Output of a DFT surrogate for real and hypothetical materials:

According to ML-r²SCAN + SOC, C4H5AuN4S2 [P-1] has a spin splitting of the valence band of 0.00 meV.
At the ML-r²SCAN + SOC level, LiAgBr2 [P3m1] shows a spin splitting of the valence band of 0.75 meV.
At the ML-r²SCAN + SOC level, PdSrS3 [P-1] shows a spin splitting of the valence band of 0.00 meV.
At the ML-r²SCAN + SOC level, BiVP3C3N5 [P1] shows a spin splitting of the valence band of 4.56 meV.
According to ML-r²SCAN + SOC, HgGe(AsO4)2 [C2/m] has a spin splitting of the valence band of 0.00 meV.
According to ML-r²SCAN + SOC, CaGe5I12 [C2/m] has a spin splitting of the valence band of 0.00 meV.
At the ML-r²SCAN + SOC level, C18H14FNO3S [P-1] shows a spin splitting of the valence band of 0.00 meV.
At the ML-r²SCAN + SOC level, Sr3B2Sb4 [Pnnm] shows a spin splitting of the valence band of 0.00 meV.
At the ML-r²SCAN + SOC level, PTe [P2_1/c] shows a spin splitting of the valence band of 0.00 meV.
At the ML-r²SCAN + SOC level, AuKF4 [I4/mcm] shows a spin splitting of the valence band of 0.00 meV.
According to ML-r²SCAN + SOC, NaCs2I3 [Immm] has a spin splitting of the valence band of 0.00 meV.
At the ML-r²SCAN + SOC level, ZnMgGeO4 [P6_3] shows a spin splitting of the valence band of 0.06 meV.
At the ML-r²SCAN + SOC level, C11H17N5P2 [P1] shows a spin splitting of the valence band of 0.03 meV.
At the ML-r²SCAN + SOC level, Cr2HgS4 [Fd-3m] shows a spin splitting of the valence band of 0.00 meV.
According to ML-r²SCAN + SOC, LuLiI4 [P2/m] has a spin splitting of the valence band of 0.00 meV.
At the ML-r²SCAN + SOC level, C15H11Br2N3Mg [C2/c] shows a spin splitting of the valence band of 0.00 meV.
At the ML-r²SCAN + SOC level, Mg7YLiNa7F25 [C2/c] shows a spin splitting of the valence band of 0.00 meV.
At the ML-r²SCAN + SOC level, ZnNaYF6 [P-31c] shows a spin splitting of the valence band of 0.00 meV.
According to ML-r²SCAN + SOC, CaGeSe2 [P4/mmm] has a spin splitting of the valence band of 0.00 meV.
At the ML-r²SCAN + SOC level, RhSbSe [P2_13] shows a spin splitting of the valence band of 66.85 meV.
According to ML-r²SCAN + SOC, SrFPo [R3m] has a spin splitting of the valence band of 3.80 meV.
At the ML-r²SCAN + SOC level, VLiF6 [R-3] shows a spin splitting of the valence band of 0.00 meV.
According to ML-r²SCAN + SOC, LuCsF4 [Cmcm] has a spin splitting of the valence band of 0.00 meV.
According to ML-r²SCAN + SOC, Ga5TlS8 [Cm] has a spin splitting of the valence band of 1.93 meV.